# Estimates from a network trained on simulations for materials that may not exist (not first-principles results)

With ML-r²SCAN with HSE06's shift, we obtain for amorphous (SnO₂)₀.₅₃(WO₃)₀.₂₈(ZnO)₀.₁₉ (remark: a learned potential made the glass; this method failed a lab check) a predicted band gap energy by the Tauc method of 3.55 eV. Calculations on the (210) surface of Bi2NiInO6 (Pc) (from the bulk band edges) with ML-r²SCAN+rVV10 yield an E_vac − E_VBM of 5.43 eV.